Surrogate-model predictions for real and hypothetical materials.

We ran ML-r2SCAN and r2SCAN+rVV10 on C34H22S4 (C2/m) and found that its low-frequency dielectric constant is 4.6. When amorphous Hf0.6Sr0.4O1.6 in contact with 4H-SiC is calculated with ML-r2SCAN with hybrid band edges (remark: a learned potential made the glass; this method failed a lab check), the CBO (insulator relative to the semiconductor) is 0.4 eV. When SrMgCr(AsO4)2 (Pc) is calculated with ML-r2SCAN+U and HSE06, the clamped-ion dielectric permittivity ε(∞) is 3.0. We ran ML-PBEsol on GeAsTe2(113) (P4/mmm) and found that its work function Φ is 4.5 eV. When Pu2Zn6Ga2Cu5 (Immm) is calculated with ML-r2SCAN, the estimated bandgap is 0.0 eV. When Pt migration by the interstitial mechanism in RbAcPtO3 (C2/m) (charge: 2, path: the easiest) is calculated with ML-HSE06 on a learned potential's paths, the migration energy ΔEm is 0.9 eV. When a single Rh ↔ Ru site swap in HfRuRhAu (F-43m) (charge: 0) is calculated with ML-r2SCAN, the energy cost of swapping two nearby atoms is -0.3 eV. When TlTi4V2O4N4 (Cmm2) is calculated with ML-PBEsol, the bulk elastic modulus is 117 GPa. We ran ML-HSE06 + spin-orbit coupling on the Al0.1875Ga0.8125As0.5625Sb0.4375/GaAs heterojunction on a (001) InP substrate (remark: this method failed a lab check) and found that its VBO (first layer − the second layer) is 0.1 eV. We ran ML-r2SCAN+rVV10 on COF(001) (Pnma) and found that its γ_surf is 0.1 J/m2. We ran ML-r2SCAN on Mg2Cu2BiSb (P4/mmm) and found that its heat of formation is -0.1 eV atom⁻¹. We ran ML-r2SCAN on AuSi3/amorphous HfSiO4 (remark: a learned potential made the glass) and found that its W_sep (unrelaxed) is 1.2 J/m2.